Surrogate-model predictions for materials that may not exist (not first-principles results):

Calculations on intermetallic V₄W₃ [I4/mmm, no. 139] with ML-DFT (r2SCAN) yield a bulk modulus B of 240 GPa. With ML-DFT (r2SCAN), we obtain for EuNa₃Ba₃KSe₄ [R-3m, no. 166] a bulk modulus B of 21.4 GPa.